Properties predicted by machine learning for known or invented materials (not simulated directly)

LiAl$_{2}$Si$_{2}$ (lithium aluminum silicide) (P1)
functional: ML-r²SCAN
energy of the lowest-lying plasmon: 15.2 eV

manganese(II) phosphide (Pnma)
functional: ML-r²SCAN
energy of the lowest-lying plasmon: 20.4 eV